Surrogate-model predictions

We ran ML-r2SCAN+rVV10 on the interface between Be(0001) and YSi(111) (remark: this method has passed no lab check, and failed one on pairs that react) and found that its work of interfacial separation per unit area is 2.1 J m⁻².

We ran ML-r2SCAN+rVV10 on In(101) on MgWO4(−111) (wolframite structure) (remark: this method failed a lab check: a work of adhesion's change between two substrates) and found that its work of interfacial separation per unit area is 0.38 J m⁻².

When CrO2(100) (P42/mnm) on top of Ba2ZnN2(110) (I4/mmm) is calculated with ML-r2SCAN+rVV10 (remark: this method failed a lab check: work of separation), the interface separation energy is 1.33 J m⁻².

We ran ML-r2SCAN+rVV10 on P63/mmc Sr(10-11) on Pnma SrH2(011) (remark: this method failed a lab check: work of separation) and found that its interface separation energy is 0.72 J m⁻².

We ran ML-r2SCAN+rVV10 on the interface between Re(0001) and IrO2(110) (remark: this method has passed no lab check, and failed one on pairs that react) and found that its work of interfacial separation per unit area is 3.49 J m⁻².

We ran ML-r2SCAN+rVV10 on AgTcO4(101) (I41/a) on top of CsN3(100) (I4/mcm) and found that its interface separation energy is 0.63 J m⁻².

We ran ML-r2SCAN+rVV10 on Ta4N5(100) (I4/m) on top of Cr(100) (Im-3m) and found that its interface separation energy is 3.04 J m⁻².

We ran ML-r2SCAN+rVV10 on Aea2 Si2CN4(100) on Fd-3m C(110) and found that its interface separation energy is 2.07 J m⁻².